{"compound": "LaAl5SiPd4Au", "space_group": "Cmcm", "method": "ML-r2SCAN", "density of states at the Fermi level [per eV per atom]": 0.355}
{"compound": "Al3NiZr4", "space_group": "P4/mmm", "method": "ML-r2SCAN", "ratio of bulk modulus to shear modulus": 2.55}
{"compound": "PdGe10N2H10Cl4", "space_group": "C2/m", "method": "ML-r2SCAN+rVV10 shifted to the HSE06 gap", "n at 589 nm": 2.81}
{"compound": "Zr3Ga2Co4Pt18", "space_group": "Fmmm", "method": "ML-r2SCAN", "transverse sound velocity [km s⁻¹]": 2.28}
{"compound": "amorphous Si45Ta39Hf16 oxide", "method": "ML-r2SCAN+rVV10", "remark": "a learned potential made the glass", "average bond length d_avg [angstrom]": 1.843}
{"compound": "Y4As3S", "space_group": "Cmmm", "method": "ML-r2SCAN+rVV10", "ε2^inter(0.5 eV)": 1.88}
{"compound": "Na3SbTe3", "space_group": "P6mm", "system": "at T = 300 K", "method": "ML-r2SCAN+rVV10", "anharmonic linewidth/frequency (heat-capacity-weighted, %)": 6.99}
{"compound": "Ca2BiVO6", "space_group": "Cmc21", "method": "ML-r2SCAN", "maximum longitudinal piezoelectric coefficient d33* [pC/N]": 2.1}